ML-HSE06+SOC predicts that the InxGa1−xP (x = 0.625)–In0.4375Al0.5Ga0.0625As0.6875P0.3125 heterointerface on GaAs(001) (remark: this method failed a lab check) has an electron barrier from the first layer into the second of 0.2 eV.